# Surrogate-model predictions for possibly hypothetical materials (not calculations)

W(111) (Pm-3n) on top of tetragonal BaMoO4(112) / ML-r²SCAN+rVV10 / interfacial dipole shift: 1.15 eV
tetragonal Cr3Mg4Pd [No. 139] / ML-r2SCAN / average sound velocity: 3.46 km s⁻¹
InAs0.375P0.625/In0.3125Ga0.6875As0.9375Sb0.0625 on InP(001) / ML-HSE06 + SOC / estimated energy gap of the second layer: 0.520 eV
orthorhombic BaSe4Tb2 [No. 62] / ML-r²SCAN and r²SCAN+rVV10 / electronic polarizability αe: 30.6 Å³ per formula unit
rhombohedral CdInSbSe [No. 160] / ML-r²SCAN+rVV10 shifted to the HSE06 gap / ideal solar conversion efficiency of a 0.5 micron thick PV cell without phonon-assisted absorption: 15.6 %
tetragonal NiPt5Ti2 [No. 139] / ML-r2SCAN / best-axis ρλ: 29.0 ×10⁻¹⁶ Ω m²
monoclinic AuBSTe [No. 9] / ML-HSE06 / D_calc: 7.36 g/cm^3
Fe4RuPtSb2 [P-4m2] / ML-r2SCAN / real dielectric function ε1(633 nm): 0.2
monoclinic Gd2O8Ti2Zn [No. 5] / ML-r2SCAN / Young's modulus E: 154 GPa
Sr2RhGaMg [Imm2] / ML-r2SCAN / Debye temp.: 224 K
GaIn2Cu [P4/mmm] / ML-r2SCAN / V/N: 19.8 Å³/atom
tetragonal O6RbTaTe [No. 91] / ML-r2SCAN / magnetization M: 0.000 Bohr magnetons per atom